ML-r2SCAN meta-GGA predicts that zircon-type TmVO4 has a mean longitudinal polar phonon of 62.2 meV.
ML-r2SCAN meta-GGA gives B9 Mg1 O1 (R-3m, #166) a mean longitudinal polar phonon of 45.9 meV.
ML-r2SCAN meta-GGA gives Al1 O7 P1 Se6 Y6 (Cmc2_1, #36) a mean longitudinal polar phonon of 36.9 meV.
ML-r²SCAN+rVV10 and r²SCAN predicts that Bi6 Ca8 Mg1 (R-3, #148) has a mean longitudinal polar phonon of 20.9 meV.
ML-r2SCAN meta-GGA predicts that Cs1 F4 I1 (Immm, #71) has a mean longitudinal polar phonon of 28.2 meV.
ML-r2SCAN meta-GGA predicts that F1 I2 Tb1 (C2/c, #15) has a mean longitudinal polar phonon of 25.0 meV.
ML-r²SCAN+rVV10 and r²SCAN predicts that As18 Cd7 Ge1 Rb2 Tc1 (P2/c, #13) has a mean longitudinal polar phonon of 12.6 meV.
ML-r2SCAN meta-GGA gives As4 Ba1 Si2 Zn1 (I-4, #82) a mean longitudinal polar phonon of 19.6 meV.
ML-r2SCAN meta-GGA predicts that Bi2 Ce2 O7 (Fd-3m, #227) has a mean longitudinal polar phonon of 54.7 meV.
ML-r2SCAN meta-GGA predicts that Ag1 Ga1 Hf1 S4 (Imma, #74) has a mean longitudinal polar phonon of 31.1 meV.
ML-r2SCAN meta-GGA gives F9 Rh1 Sc2 (P-3m1, #164) a mean longitudinal polar phonon of 68.8 meV.
ML-r²SCAN+rVV10 and r²SCAN predicts that Br2 Cs1 Li1 (C2/c, #15) has a mean longitudinal polar phonon of 17.2 meV.